Calculated results with some random noise added

With approximate HSE06, we obtain for Lu occupying one Hf site directly beside one Ta atom in place of a host Hf atom in monoclinic HfO2 (P21/c) a binding energy with pair and constituents neutral of 4.63 eV.